Slide 4: Ta4SiN0.03C2.97 at a glance
ML-estimated shear modulus G: 162 GPa

Slide 4: CrClSe at a glance
ML-estimated shear modulus G: 22.7 GPa

Slide 4: Y3Ge2 at a glance
ML-estimated shear modulus G: 52 GPa

Slide 4: ZrCu2 at a glance
ML-estimated shear modulus G: 45.0 GPa